Wherever a method is named below, the value is a machine-learned estimate of what it would give, not a calculation or measurement. Some random noise has been added.

In the case of the Cr–Hf complex (Cr$_\text{i}$–Hf$_\text{Si}$) in zinc-blende Si$_{0.5}$Ge$_{0.5}$ (alloy with ordered site occupancy), the binding energy (positive if they attract) (between neutral defects) from surrogate hybrid DFT (HSE06) is about 1.2 eV.
Within surrogate r²SCAN+rVV10, the relaxed work of separation (cost per unit area of detaching the film, with the impurity on the more favourable face) for the tin(100)/titanium monosilicide (210) interface with 8.9e14 S atoms per square centimetre (remark: this method has passed no lab check, and failed one on pairs that react) comes to about 0.61 J m-2.
In the surrogate DFT (r2SCAN) description of substitutional In at the plane of contact between PdGa and silicon(001) (remark: an idealized interface), the segregation energy (minimum dopant energy over interface sites minus its energy within the semiconductor) is -1.5 eV.
What does surrogate hybrid DFT (HSE06) give for the binding energy of the complex (positive if bound) for neutral pair from neutral constituents of Ag on Ge's site next to Ag on Si's site in zinc-blende SiGe (F-43m, an ordered alloy)? 1.0 eV.
For Sb substituting for Si placed at the bismuth-on-silicon(001) interface (remark: an idealized interface), surrogate DFT (r2SCAN) gives the solute segregation energy (energy with the dopant at its preferred interface site less that with it in the semiconductor) as -0.9 eV.
When the interface between nickel monoaluminide (110) and thorium dioxide (111) containing 1.2e15 atoms/cm² of B (remark: not checked against measurements) is treated with surrogate DFT (r2SCAN), the relaxed work of separation (cost per unit area of detaching the film, with the impurity on the more favourable face) is about 0.93 J m-2.
Turning to As on O's site next to Te on O's site in HfSiO4 (I41/amd), the surrogate hybrid DFT (HSE06) pairing energy (neutral pair from neutral constituents, energy cost of separating the pair) amounts to 1.21 eV.
When the N_P-N_P complex in In1 P1 is treated with surrogate hybrid DFT (HSE06), the pairing energy (positive if bound) for neutral pair from neutral constituents is 0.6 eV.
Going by surrogate hybrid DFT (HSE06), the interstitial trapping energy (energy before capture minus energy after, neutral charge states throughout) for a vacancy decorated with three Bi on adjacent substitutional sites in diamond cubic silicon with one vanadium atom in an interstitial position attached should be 1.44 eV.
The surrogate hybrid DFT (HSE06) value of the binding energy (positive if they attract) (between neutral defects) for a substitutional Co impurity at the Si site neighboring Al at an interstitial site in zincblende Si0.5Ge0.5 (chemically ordered alloy) is about 2.53 eV.
Evaluating the relaxed film-substrate work of separation for bismuth(0001)/nickel monosilicide (011) with F at 3.8 atoms per nm² between film and substrate (remark: this method has passed no lab check, and failed one on pairs that react) with surrogate r²SCAN+rVV10 gives 0.29 J m-2.
With surrogate hybrid DFT (HSE06), the complex binding energy (neutral defects, isolated defects minus complex) for interstitial O next to interstitial Zn in CaF2 (Fm-3m) is 5.9 eV.
For the segregation energy (best interface site versus semiconductor bulk, negative values favour pile-up) for Fe at an interstitial site at the boundary between silicon(001) and a film of a-Hf0.6Mg0.4O1.6 (remark: an idealized interface; a learned potential made the glass), the surrogate DFT (r2SCAN) value is -0.1 eV.
In surrogate hybrid DFT (HSE06), the total binding energy associated with a vacant site bordered by three C and one Si in substitutional positions in diamond-cubic Ge (Fd-3m) (remark: all defects neutral) is about 0.30 eV.
If surrogate DFT (r2SCAN) is used for the interface between antimony(0001) and zinc oxide (10-10) containing an amount of Cl equivalent to 1.67 ML (remark: not checked against measurements), the resulting film-substrate work of separation (including relaxation, with the impurity remaining on the surface where it is more stable) is about 0.0 J m-2.
Property: relaxed work of separation (cost per unit area of detaching the film, with the impurity on the more favourable face); system: the cobalt(0001)/magnesium gallate (001) stack with 10.1 atoms/nm² of N between the layers (remark: this method failed a lab check: a work of adhesion's change between two substrates); surrogate r²SCAN+rVV10 value: 0.49 J m-2.
